Estimated by a model fitted to DFT

ML-predicted HSE06 run on diamond cubic Si [Fd-3m], Sn on Si's site next to interstitial vanadium (V, which isn't a vacancy) finished: binding energy (positive if they attract) (Sn_Si(0) + vanadium_i(+2) → Sn_Si–vanadium_i(+2)) = 0.13 eV